Surrogate-model predictions

formula & symmetry & case & theory & remark & result \\
\hline
4H-SiC & - & Ga_Si substitution paired with a Si atom at an interstitial site & ML-HSE06 & - & complex binding energy with E_F at mid-gap 1.4 eV \\
C & Fd-3m & nearest-neighbor pair of interstitial Fe and Si in place of one C atom & ML-HSE06 & - & energy lowering upon pairing, Si_C(0) + Fe_i(+1) → Si_C–Fe_i(+1) 0.13 eV \\
θ-Al2O3 & - & Ge on the Al site beside C at an O site & ML-estimated HSE06 & - & charge-conserving binding energy for C_O(-2) + Ge_Al(+1) → C_O–Ge_Al(-1) 2.68 eV \\
alpha-quartz SiO2 & P3221 & carbon atom occupying an oxygen site next to substitutional phosphorus on the oxygen sublattice & ML-predicted HSE06 & - & binding energy of the +3 complex 1.6 eV \\
silicon & - & Se on Si's site next to interstitial Mn & ML-HSE06 & - & binding energy for E_F pinned at the conduction band's bottom 1.05 eV \\
fluorite-type CaF2 & Fm-3m & vanadium interstitial migration, charge state +3 & ML-estimated DFT-HSE06 & - & migration barrier 2.02 eV \\
rock-salt MgO & - & nearest-neighbour configuration of Zr at a site normally held by Mg and Sr on the Mg sublattice & ML-estimated HSE06 & shallow levels aren't counted & transition level above valence band (0/-1) 6.5 eV \\
zinc-blende CdTe & - & Ga_Te-Y_Cd pair & ML-predicted HSE06 & - & binding energy of the neutral pair 1.61 eV \\
litharge-type SnO & - & yttrium substituting for tin next to a lithium atom at an interstitial site & estimated HSE06 & - & binding energy (positive if they attract) (between neutral defects) -0.26 eV \\
bulk 2H-WSe2 & - & nearest-neighbor pair of Ti replacing a W atom and Sr on the W site & ML-predicted HSE06 & - & energy released by the reaction Sr_W(-1) + Ti_W(-2) → Sr_W–Ti_W(-3) -0.21 eV \\
zinc-blende InP & - & As_P-N_P complex & surrogate HSE06 & - & binding energy (positive if they attract) (between neutral defects) 0.05 eV \\
β-Si3N4 & - & nearest-neighbour configuration of S substituting for N and a single N vacancy & surrogate HSE06 & shallow levels aren't counted & transition level above valence band (0/-1) 4.29 eV \\
zinc-blende AlAs & - & F interstitial beside a vacancy on the Al site & estimated HSE06 & shallow levels aren't counted & thermodynamic charge transition level (+1/0) from the valence band 0.38 eV \\
Hf0.5Zr0.5O2 in hafnia's polar orthorhombic form, with Hf and Zr in alternate (001) planes & - & Ga_Hf substitution next to Ti in place of one Zr atom & surrogate HSE06 & - & binding energy (positive if they attract) (Ga_Hf(-1) + Ti_Zr(-2) → Ga_Hf–Ti_Zr(-3)) -0.12 eV \\
GaN & P63mc & W migration by the interstitial mechanism, wurtzite, charge +4 & ML-estimated HSE06 & - & energy barrier for diffusion (excluding formation) 1.56 eV \\
WC-type TaN & - & Zn_N + V_N complex & ML-predicted r2SCAN & - & migration barrier 4.85 eV \\
LiTaO3 & - & interstitial Cd atom, q = +2, rhombohedral & ML-r2SCAN & - & diffusion barrier 1.76 eV \\
monoclinic HfO2 & - & single Lu atom replacing Hf with one Na atom in an interstitial position as its nearest neighbour & ML-HSE06 & shallow levels aren't counted & transition level above valence band (-1/-2) 5.67 eV \\
zinc-blende ZnS & - & Ag substituting for Zn directly beside one Se atom in place of a host S atom & estimated HSE06 & - & binding energy for Ag_Zn(0) + Se_S(0) → Ag_Zn–Se_S(0) 0.39 eV \\
ZnSe & F-43m & interstitially diffusing Ta in the +1 charge state, zinc-blende & ML-estimated r2SCAN & - & migration enthalpy 1.18 eV \\
zircon, ZrSiO4 & - & single Mo atom replacing Zr and substitutional Li on the Si site side by side & ML-predicted HSE06 & - & binding energy (positive if they attract) (Li_Si(-3) + Mo_Zr(+1) → Li_Si–Mo_Zr(-2)) 1.56 eV \\
germanium & - & +1 state of Ru_Ge–V_Ge pair & estimated HSE06 & - & migration barrier 1.33 eV \\
zinc-blende GaAs & - & Cr interstitial with the Sn-on-Ga substitution as its nearest neighbour & ML-predicted HSE06 & - & complex binding energy, Sn_Ga(+1) + Cr_i(+1) → Sn_Ga–Cr_i(+2) -0.3 eV \\
wurtzite ZnO & - & Cl_O substitutional defect as a nearest neighbour of K at a site normally held by Zn & estimated HSE06 & - & pair binding energy (Cl_O(+1) + K_Zn(-1) → Cl_O–K_Zn(0)) 0.67 eV \\